Approximate values: calculated results with some random noise added.

Result for the antimony–vacancy pair moving on the germanium sublattice in diamond-cubic Ge (Fd-3m, charge state -2, unpaired electrons: 1) (remark: At the lowest form or the saddle a carrier is only weakly bound, and spreads over much of the supercell; The program warned of excitonic_instability at the lowest form or on the highest hop, so an electronic state may not be the lowest), approximate DFT-r2SCAN level, migration barrier for 3D diffusion: 0.98 eV.
Applied to indium occupying Ge or Si lattice sites at the interface of Si0.5Ge0.5 on (001)-oriented silicon (1.69×10¹⁴ per cm²) (remark: the alloy is an ordered stand-in), approximate DFT-r2SCAN gives the E_seg (relative to bulk Si0.5Ge0.5) as 0.10 eV.
Within the approximate HSE06 with spin–orbit coupling approximation, the CBM of Cd0.875Mg0.125Te relative to Cd0.75Mg0.25Te for Cd0.75Mg0.25Te/Cd0.875Mg0.125Te on CdTe(001) takes the value -0.23 eV.
Modelling the hydrogen-oxygen pair (H(i)–O(S)) in molybdenite (MoS2) (P6_3/mmc) with approximate DFT-HSE06, one finds that the binding energy E_b (positive means attraction) for neutral defects is 0.79 eV.
This section concerns the lithium-lithium pair (Li(Ga)–Li(Ga)) in beta-Ga2O3 (C2/m) (remark: the host may rearrange around Li_Ga–Li_Ga(+1)), whose E(+1/0) - E_VBM in approximate DFT-HSE06 is 1.07 eV.
Note on an AlP/AlGaAs (Al fraction 0.0625) heterostructure, coherently strained to (001)-oriented AlP: CBM of Al0.0625Ga0.9375As relative to AlP with approximate HSE06 with spin–orbit coupling is 0.42 eV.
According to approximate DFT-r2SCAN, the upper limit of the migration energy for three-dimensional diffusion for He(i) diffusion in wurtzite ZnO (P6_3mc, charge state 0) equals about 0.87 eV.
